Estimates from a network trained on simulations for real and hypothetical materials (not calculations)

Nb₄CrMo₁₆W [C2/m, monoclinic] by ML-r2SCAN meta-GGA → bulk elastic modulus 248 GPa
CsSc₃F₁₀ [Pmma, orthorhombic] by ML-r2SCAN+rVV10 → modulus of rigidity (G) 34.4 GPa